Estimated by a model fitted to DFT

ML-predicted HSE06 run on bulk 2H-MoS2, Hf_Mo-Si_Mo pair (remark: shallow levels aren't counted) finished: position of the -2/-3 level above the VBM = 1.24 eV